K2EuMgBi2 in Pnnm / ML-r²SCAN with spin–orbit coupling / spin-orbit-induced spin splitting in the valence band 0.01 meV
P₂SnS₄ in Ama2 / ML-r2SCAN / phonon contribution to the static permittivity 10.5
Pt₂Al₃Ba₂ in P4mm / ML-r2SCAN / imaginary part of the dielectric constant due to interband transitions at 0.75 eV 31.2
Al₆Se₃O₂ in R-3m / ML-r²SCAN+rVV10 / vibrational contribution to the free energy at 50 K 48.3 meV/atom
CoSnMnO₆ in P4₂nm / ML-r²SCAN+U / conduction-band effective mass parallel to the ab plane 4.0 m₀
LaGe₁₂Ir₇ in C2 / ML-r2SCAN / Poisson coefficient 0.281
ZnInMoF6 in P312 / ML-r²SCAN+U / c-axis hole mass m_h,c 1.55 m₀
AgPt₃ in Pm-3m, neutral Pt vacancy defect (Vac_Pt), Pt-rich / ML-r2SCAN / defect formation energy (no ionic relaxation) 1.06 eV
Na2AlMoO4(AsO4) in Ibca / ML-r²SCAN shifted to the HSE06 gap / linear absorption coefficient (direct transitions, 589 nm) 0.0 per μm
Sc2Zn8Co3Cu in Pm-3m / ML-r2SCAN / single-crystal elastic constant C12 85 GPa
Mo₂WSe₆ in P3m1, for T = 300 K / ML-r²SCAN+rVV10 / lattice contribution to the thermal conductivity with 100 nm grains 13.7 W/(m·K)
Mg₁₇Ba₂ in R-3m / ML-r2SCAN / net magnetic moment μ 0.001 μ_B/atom
non-crystalline SiMgBaOxNy (Si:Mg:Ba = 74:16:10, O:N = 75:25) / ML-r²SCAN+rVV10 (remark: a learned potential made the glass) / average coordination number of the cations 4.47
Pt₂Ca₂Ba₃ in C2/m / ML-r2SCAN / luminous transmittance T_lum for a 10 nm thin film 50.7 %
BeSiN₂ in Cm / ML-r²SCAN shifted to the HSE06 gap / direct absorption onset at α = 1 μm⁻¹ 6.88 eV
Pd₂SbSe in P-6m2 / ML-r2SCAN / v_l 4.13 km s⁻¹